Machine-learning estimates, not calculations

beta-Ga2O3 (C2/m), Nb on Ga's site next to Si on O's site | ML-HSE06 | binding energy (positive if they attract) (Nb_Ga(+2) + Si_O(+4) → Nb_Ga–Si_O(+6)): -1.97 eV
crystalline InGaZnO4, with Ga and Zn ordered in rows, substitutional Y on the Zn sublattice beside P in place of one O atom | ML-estimated HSE06 (remark: shallow levels aren't counted) | +6/+4 thermodynamic level (from VBM): 0.81 eV
HfO2 (Pca21), Si on interstitial sites in charge state +2, polar orthorhombic | ML-estimated HSE06 | activation energy for migration: 1.89 eV
monoclinic ZrO2, Cl in place of one O atom paired with a Cu interstitial | ML-estimated HSE06 (remark: shallow levels aren't counted) | ε(+4/+3) − E_V: 0.49 eV
alpha-Al2O3, vacancy of O next to interstitial Li | ML-HSE06 | binding energy of the neutral pair: 2.6 eV
4H-SiC (P63mc), In in place of one Si atom next to a Si vacancy | ML-HSE06 (remark: shallow levels aren't counted) | ε(-2/-3) above the valence band maximum: 2.67 eV
w-AlN, substitutional In on the Al site immediately neighbouring one As atom in place of a host N atom | surrogate HSE06 (remark: shallow levels aren't counted) | depth of the +1/0 level below the CBM: 4.23 eV
LiTaO3 (R3c), interstitial Pd in the +1 charge state, rhombohedral | surrogate HSE06 | energy barrier for diffusion (excluding formation): 1.3 eV
BN, Lu on B moving with a neighbouring V_B in charge state -3, zinc-blende | ML-predicted r2SCAN | hopping barrier for long-range diffusion: 3.81 eV
hexagonal GaN, Ta on Ga's site next to interstitial Na | estimated HSE06 | binding energy of the neutral pair: 0.28 eV
zircon, ZrSiO4, Ba on Zr's site next to Ge on Si's site | surrogate HSE06 | fixed-charge binding energy for Ba_Zr(-2) + Ge_Si(0) → Ba_Zr–Ge_Si(-2): 0.05 eV
c-In2O3, complex of Be on the In site and Be on the In site | ML-predicted HSE06 | binding energy with the Fermi level at mid-gap: 0.64 eV